| Crystal | Symmetry | Method | K [GPa] |
|---|---|---|---|
| cubic Ti$_3$AlN | Pm$\bar{3}$m, No. 221 | ML-r2SCAN meta-GGA | 169 |
| orthorhombic LiTiCuZn | Pma2, No. 28 | ML-r2SCAN meta-GGA | 92 |
| SrC(BSe3)2 | C2/c | ML-r2SCAN meta-GGA | 29 |
| cubic Mn$_2$IrAl | F$\bar{4}$3m, No. 216 | ML-r2SCAN meta-GGA | 151 |
| triclinic V$_2$GaSb$_3$Mo$_3$O$_{18}$ | P$\bar{1}$, No. 2 | ML-r2SCAN+U | 92 |
| orthorhombic Ba$_6$VNiAg$_5$Pd$_3$ | Cmcm, No. 63 | ML-r2SCAN meta-GGA | 34 |
| clinopyroxene NaCrGe$_2$O$_6$ | - | ML-r2SCAN+U | 104 |
| hexagonal Zr$_6$Sc$_6$FeCuSe$_4$ | P6$_3$/mmc, No. 194 | ML-r2SCAN meta-GGA | 98 |
| tetragonal LaIr$_4$As$_8$ | I4/mmm, No. 139 | ML-r2SCAN meta-GGA | 154 |
| tetragonal ZrIrPtNb | I$\bar{4}$m2, No. 119 | ML-r2SCAN meta-GGA | 228 |
| monoclinic Be$_2$HgSiSe$_3$S | Cm, No. 8 | ML-r2SCAN meta-GGA | 55 |
| triclinic LiCaLu$_{31}$O$_{46}$ | P1, No. 1 | ML-r2SCAN meta-GGA | 151 |
| tetragonal MgMn(SeO$_4$)$_2$ | I$\bar{4}$m2, No. 119 | ML-r2SCAN+U | 92 |
| orthorhombic Ba$_3$RaAg$_4$P$_4$ | Cmmm, No. 65 | ML-r2SCAN+rVV10 | 53 |
| tetragonal Ti$_2$PdAl | P4/mmm, No. 123 | ML-r2SCAN meta-GGA | 140 |
| orthorhombic VRuIr$_2$ | Ama2, No. 40 | ML-r2SCAN meta-GGA | 325 |